Machine-learning estimates, not calculations

compound, functional, work of separation [J/m²]
trigonal Ta2N(0001)/tetragonal WSi2(110) junction, ML-r2SCAN+rVV10, 5.32